# Estimates from a network trained on simulations for known or invented materials

When Zn(0001) on LiF(001) (rock salt structure) is calculated with ML-r2SCAN+rVV10 with HSE06 band edges, the electron barrier is 5.94 eV.
When NiAl(110)/rock salt-structured MgO(001) is calculated with ML-r2SCAN+rVV10 with HSE06 band edges, the electron barrier is 3.59 eV.